Neural-network predictions for materials that may not exist (not first-principles results).

crystal & space group & method & predicted energy gap [eV] \\
\hline
K$_{2}$PdP$_{2}$S$_{6}$ & #62 & ML-DFT-HSE06 & 2.43 \\
Na$_{2}$Zn$_{5}$Sb$_{4}$ & #63 & ML-DFT-HSE06 & 0.39 \\
Ra2RuO5 & C2/c & ML-DFT-HSE06 & 1.83 \\
LiRhV2O7 & P21 & ML-DFT-HSE06 & 2.58 \\
C$_{11}$Rb$_{11}$NO$_{2}$ & #4 & ML-DFT-HSE06 & 2.55 \\
Al$_{3}$Co$_{3}$AsS$_{6}$ & #36 & ML-GW (G₀W₀@r2SCAN) & 1.81 \\
Ca3Gd4O9 & R32 & ML-G0W0 with spin-orbit coupling & 5.45 \\
Li$_{2}$AcScS$_{4}$ & #10 & ML-DFT-HSE06 & 2.53 \\
KLuTe2 & R-3m & ML-G0W0 with spin-orbit coupling & 2.44 \\
Na$_{9}$Cu$_{7}$O$_{8}$ & #38 & ML-DFT-HSE06 & 2.68 \\
MgSrBiTaO$_{6}$ & #7 & ML-DFT-HSE06 & 4.48 \\
Ti$_{4}$NbZn$_{3}$ & #47 & ML-DFT-HSE06 & 0.00 \\
BaCeO$_{2}$Te & #107 & ML-DFT-HSE06 & 1.22 \\
Zn$_{2}$AsI & #55 & ML-HSE06+D3 & 2.24 \\
Ga$_{3}$CNS & #156 & ML-HSEsol & 2.06 \\
Ba4Ta2Tl2In2O13 & P21 & ML-DD-RSH-CAM with spin-orbit coupling & 4.24 \\